Learned estimates of DFT results for possibly hypothetical materials.

[ML-r2SCAN meta-GGA] cubic NiCu5GaZr3Sr (F-43m): rms electron group velocity at E_F = 2.6 ×10⁵ m/s
[ML-r2SCAN meta-GGA] tetragonal manganese(II) molybdate (I4_1md): rms electron group velocity at E_F = 2.1 ×10⁵ m/s
[ML-r2SCAN meta-GGA] orthorhombic Au12Pd6Ga9Mn10La9 (Cmcm): rms electron group velocity at E_F = 2.8 ×10⁵ m/s
[ML-r2SCAN meta-GGA] monoclinic PdZr4Si (C2/c): rms electron group velocity at E_F = 2.3 ×10⁵ m/s